Task: estimate the ML-r2SCAN+rVV10 result for the (110) surface of KBiS2 (C2/c) (from the bulk band edges).
Answer: ionization potential 4.09 eV

Task: estimate the ML-hybrid DFT (HSE06) result for zinc metasilicate(010) (#15) (from the bulk band edges).
Answer: ionization potential 8.42 eV

Q: What does ML-DFT (r2SCAN) give for the (001) surface of BaMg2O4 (Pmna) (from the bulk band edges)?
A: The ionization potential is 4.32 eV.

Q: What does ML-DFT (r2SCAN) give for Bi₂ZrO₅(100) (#36) (from the bulk band edges)?
A: The ionization potential is 6.89 eV.

Q: What does ML-r2SCAN+rVV10 give for the (100) surface of CaAg2GeS4 (P-42m) (from the bulk band edges)?
A: The ionization potential is 5.64 eV.

Task: estimate the ML-r2SCAN+U result for the (10-1) surface of Ni3MoW2O12 (P-1) (from the bulk band edges).
Answer: ionization potential 7.52 eV

Task: estimate the ML-r2SCAN+rVV10 result for BeSnSb₂(001) (#122) (from the bulk band edges).
Answer: ionization potential 4.69 eV

Q: What does ML-DFT (r2SCAN) give for the (112) surface of Os2Si3 (P-4c2) (from the bulk band edges)?
A: The ionization potential is 5.04 eV.